compound; theory; remark; valence band lineup (first layer measured from the second layer) [eV]
interface of YLuO3 with BaTi0.5Ge0.5O3, pseudomorphic on NaNbO3(001); an ML model of a dielectric-dependent hybrid+SOC; this method failed a lab check; 0.48